Estimates, from a fitted model

Columns: ML-estimated thermal conductivity [W/m·K]; ML-estimated formation enthalpy [eV atom⁻¹]; ML-estimated average atomic volume [Å³]; ML-estimated Debye temperature Θ_D [K]; ML-estimated temperature of fusion [K]
Rb2Zn3Se4 = 1.1, -1.09, 26.9, 200, 1283
KTl2I3 = 0.34, -0.94, 40.5, 103, 661
Sc0.29Yb1.71Si2O7 = 4.0, -3.50, 12.35, 507, 2146
CdPAsGe = 4.4, -0.15, 23.4, 281, 985
K2Co3H6W3O16 = 1.8, -1.70, 11.76, 315, 984
Pm-3m Mo3N4 = 24, -0.43, 10.25, 624, 2006
Na2FeV2H2O6 = 3.0, -1.99, 10.75, 456, 1206
KY(MoO4)2 = 3.1, -2.54, 14.64, 321, 1405
InSnS3 = 1.1, -0.60, 23.2, 216, 1025
Rb3AgTe2 = 0.8, -0.96, 44.3, 118, 955
PtCu2SnSe4 = 2.4, -0.35, 22.7, 222, 1004
Cs2KAg11Te6Se = 0.20, -0.42, 27.9, 135, 1041
Mo0.99Nb0.01S2 = 78, -1.00, 17.66, 308, 1570
Fe2MoO6 = 6.2, -1.78, 10.97, 517, 1446
ZnO0.99S0.01 = 30, -1.82, 12.11, 425, 2150
Pb0.02Ti0.98Se2 = 3.6, -1.20, 21.9, 226, 1415